Estimates for ideal, clean interfaces

## tetragonal ZrO₂(001) grown on hexagonal GaN(11-20)
ML-predicted r²SCAN+rVV10 results
W_sep: 1.34 J m-2

## bcc W(111) grown on NaInS₂(10-14)
ML-predicted r²SCAN+rVV10 results
remark: this method failed a lab check: work of separation
W_sep: 2.17 J m-2

## I4/mmm K2UO4(001) on I4/mmm Sr2TiO4(001)
ML-predicted r²SCAN+rVV10 results
W_sep: 0.42 J m-2

## P-3m1 Ag2BaS2(0001) on P63/m Si3N4(0001)
ML-predicted r²SCAN+rVV10 results
W_sep: 1.55 J m-2

## V₃B₄(110) grown on Ba₃In₂O₆(001)
ML-predicted r²SCAN+rVV10 results
remark: this method failed a lab check: work of separation
W_sep: 1.78 J m-2

## Fm-3m Au(100) on P-3m1 BaMg2Bi2(10-11)
ML-predicted r²SCAN+rVV10 results
remark: this method failed a lab check: work of separation
W_sep: 1.4 J m-2

## SrBi₂Ta₂O₉(100) grown on Si(110)
ML-predicted r²SCAN+rVV10 results
W_sep: 2.29 J m-2

## Ra(100) grown on KF(100)
ML-predicted r²SCAN+rVV10 results
remark: this method failed a lab check: work of separation
W_sep: 0.26 J m-2

## Ti(0001)/MoSi₂(110) (molybdenum disilicide type)
ML-predicted r²SCAN+rVV10 results
remark: this method has passed no lab check, and failed one on pairs that react
W_sep: 4.61 J m-2

## Fm-3m TbAs(100) on Cmc21 BaZnF4(010)
ML-predicted r²SCAN+rVV10 results
remark: this method failed a lab check: work of separation
W_sep: 0.74 J m-2

## Y(0001) on Hf-ended HfB2(0001) (aluminium diboride structure)
ML-predicted r²SCAN+rVV10 results
remark: this method has passed no lab check, and failed one on pairs that react
W_sep: 3.15 J m-2

## Fm-3m Co(110) on P4/nmm HfSiS(001)
ML-predicted r²SCAN+rVV10 results
W_sep: 1.68 J m-2

## Pnma YAlO3(001) on Fm-3m CeO2(110)
ML-predicted r²SCAN+rVV10 results
W_sep: 1.75 J m-2

## P63mc InN(10-10) on Pbca PdSe2(001)
ML-predicted r²SCAN+rVV10 results
W_sep: 0.78 J m-2

## LaMg₂(100) grown on Y₃Ge₅(001)
ML-predicted r²SCAN+rVV10 results
W_sep: 2.17 J m-2

## MgAg(110) grown on Si(111)
ML-predicted r²SCAN+rVV10 results
remark: this method failed a lab check: work of separation
W_sep: 2.39 J m-2

## Cu(110) grown on ScPd₃(110)
ML-predicted r²SCAN+rVV10 results
W_sep: 3.41 J m-2

## CdSnAs₂(110) grown on CuGaTe₂(110)
ML-predicted r²SCAN+rVV10 results
W_sep: 1.14 J m-2

## BaF₂(110) grown on TaRuSb(110)
ML-predicted r²SCAN+rVV10 results
W_sep: 1.21 J m-2

## HfGe₂(010) grown on TcP₃(100)
ML-predicted r²SCAN+rVV10 results
remark: this method failed a lab check: work of separation
W_sep: 2.4 J m-2

## C2/m NbSb2(10-1) on F-43m BN(100)
ML-predicted r²SCAN+rVV10 results
remark: this method failed a lab check: work of separation
W_sep: 0.94 J m-2

## Sr(001)/Al₂O₃(11−20) (corundum structure)
ML-predicted r²SCAN+rVV10 results
remark: this method failed a lab check: a work of adhesion's change between two substrates
W_sep: 1.32 J m-2

## TiW(100) [bcc (100)] grown on DyH₂(111)
ML-predicted r²SCAN+rVV10 results
W_sep: 2.29 J m-2

## NdRhO₃(100) grown on hexagonal GaN(11-20)
ML-predicted r²SCAN+rVV10 results
W_sep: 2.02 J m-2

## ThP(100) grown on Ag₂F(10-10)
ML-predicted r²SCAN+rVV10 results
W_sep: 2.26 J m-2

## FePt(100) grown on ThN(100)
ML-predicted r²SCAN+rVV10 results
W_sep: 3.59 J m-2

## Mg₂SiO₄(100) grown on Tm₂O₂S(01-11)
ML-predicted r²SCAN+rVV10 results
W_sep: 1.02 J m-2

## Im-3m Ta(110) on C2/m Pt3Si(10-1)
ML-predicted r²SCAN+rVV10 results
W_sep: 4.44 J m-2

## CuSe₂(001) grown on TiO₂(110) [P4₂/mnm]
ML-predicted r²SCAN+rVV10 results
remark: this method failed a lab check: work of separation
W_sep: 0.73 J m-2

## P63/mmc Co(0001) on P63/mmc AuSn(10-10)
ML-predicted r²SCAN+rVV10 results
W_sep: 2.3 J m-2

## Hf₃Te₂(001) grown on Ti₃O(0001)
ML-predicted r²SCAN+rVV10 results
W_sep: 2.17 J m-2

## HfH₂(101) grown on Ag₂ZnSiO₄(010)
ML-predicted r²SCAN+rVV10 results
remark: this method failed a lab check: work of separation
W_sep: 2.39 J m-2